Rough figures, taken from calculations and perturbed at random

wurtzite GaN (P6_3mc), Cd–Cd defect pair (Cd_Ga–Cd_Ga) | approximate HSE06 | ε(1+/0) − Ev -0.03 eV
θ-Al2O3, C interstitial migration, charge state -2 | approximate r2SCAN | ΔEm ([0 1 0] direction) 1.25 eV
alpha-quartz SiO2 (P3_221), Zr–Zr defect pair (Zr_Si–Zr_Si) | approximate HSE06 | pairing energy for Zr_Si (q = 0) + Zr_Si (q = 0) -> (Zr_Si-Zr_Si) (q = 0) (> 0 is attractive) 0.1 eV
beta-Ga2O3 (C2/m), Ge–Ti defect pair (Ge_Ga–Ti_Ga) | approximate HSE06 | pairing energy for Ge_Ga (q = +1) + Ti_Ga (q = 0) -> (Ge_Ga-Ti_Ga) (q = +1) (> 0 is attractive) -0.23 eV
monoclinic HfO2 (P21/c), La on Hf's site next to Si on Hf's site | approximate HSE06 (remark: the host may rearrange around La_Hf–Si_Hf(+2); the host may rearrange around La_Hf(+1)) | pairing energy for La_Hf (q = +1) + Si_Hf (q = +1) -> (La_Hf-Si_Hf) (q = +2) (> 0 is attractive) 0.59 eV
4H-SiC, complex formed by vanadium at the Si position and the H interstitial | approximate HSE06 | ε(1-/2-) − Ev 2.69 eV
monoclinic ZrO2 (P21/c), N on O's site next to Si on Zr's site | approximate HSE06 (remark: N_O–Si_Zr(+4) has rearranged away from the named sites) | pairing energy for N_O (q = +4) + Si_Zr (q = 0) -> (N_O-Si_Zr) (q = +4) (> 0 is attractive) 2.18 eV
diamond cubic Si, Al–Zn defect pair (Al_Si–Zn_Si) | approximate HSE06 | pairing energy for Al_Si (q = -1) + Zn_Si (q = +1) -> (Al_Si-Zn_Si) (q = 0) (> 0 is attractive) 1.22 eV
diamond (C), P–Si defect pair (P_C–Si_C) | approximate HSE06 | pairing energy for neutral pair from neutral constituents (> 0 is attractive) -1.61 eV